Q: What does ML-r²SCAN with HSE06 band edges give for a V_O center in triclinic Li₅Na₃Mo₄O₁₆ [P1] (in the growth limit that most favours this defect) (remark: further charges may be stable)?
A: The formation energy for EF in the middle of the band gap is 0.53 eV.

Task: estimate the ML-r²SCAN with HSE06 band edges result for an Oᵢ center in trigonal Ba₆Sr₄Sn₅O₂₀ [P3m1] (in the growth limit that most favours this defect) (remark: further charges may be stable).
Answer: formation energy for EF in the middle of the band gap 1.67 eV

Q: What does an ML model of the study of a defect (r²SCAN+rVV10, against HSE06's band edges) give for a N_O center in rhombohedral CdTiO₃ [R3̄] (remark: further charges may be stable)?
A: The ΔHf of the defect at EF = E_VBM + Eg/2 in its most favorable growth limit is 2.59 eV.

Q: What does an ML model of the study of a defect (r²SCAN, against HSE06's band edges) give for a Liᵢ center in monoclinic Bi₅V₂O₁₂ [C2] (remark: further charges may be stable)?
A: The ΔHf of the defect at EF = E_VBM + Eg/2 in its most favorable growth limit is 0.65 eV.

Task: estimate the ML model of the study of a defect (r²SCAN, against HSE06's band edges, with one trapped carrier's self-interaction removed) result for an O_N center in orthorhombic GaSc₃N₄ [Pmn2₁] (remark: further charges may be stable).
Answer: ΔHf of the defect at EF = E_VBM + Eg/2 in its most favorable growth limit -0.08 eV

Task: estimate the ML-r²SCAN with HSE06 band edges result for a K_W center in monoclinic K₂WO₄ [C2/m] (in the growth limit that most favours this defect) (remark: further charges may be stable).
Answer: formation energy for EF in the middle of the band gap 3.92 eV

Task: estimate the ML-r²SCAN+rVV10 with HSE06 band edges result for a Br_Se center in monoclinic Zn₂TeSe [Cm] (in the growth limit that most favours this defect) (remark: further charges may be stable).
Answer: formation energy for EF in the middle of the band gap 0.53 eV

Q: What does ML-r²SCAN+rVV10 with HSE06 band edges give for La on Te's site in CdZnTe2 [P-4m2] (in the growth that favours it most) (remark: further charges may be stable)?
A: The formation energy for EF in the middle of the band gap is 2.99 eV.

Task: estimate the ML-r²SCAN+rVV10 with HSE06 band edges result for a vanadium atom occupying an In lattice site in monoclinic AgInTeS [Cc] (in the growth limit that most favours this defect) (remark: further charges may be stable).
Answer: formation energy for EF in the middle of the band gap 0.99 eV

Q: What does an ML model of the study of a defect (r²SCAN+rVV10, against HSE06's band edges) give for a Hᵢ center in monoclinic In₃AsS₆ [C2] (remark: further charges may be stable)?
A: The ΔHf of the defect at EF = E_VBM + Eg/2 in its most favorable growth limit is 0.66 eV.

Q: What does ML-r²SCAN with HSE06 band edges give for a C_O center in orthorhombic NbSbO₄ [Pna2₁] (in the growth limit that most favours this defect) (remark: further charges may be stable)?
A: The formation energy for EF in the middle of the band gap is 3.75 eV.

Task: estimate the ML-r²SCAN+rVV10 with HSE06 band edges result for Sb on Te's site in Tl3YPu2Te6 [I4/mmm] (in the growth that favours it most) (remark: further charges may be stable).
Answer: formation energy for EF in the middle of the band gap 0.53 eV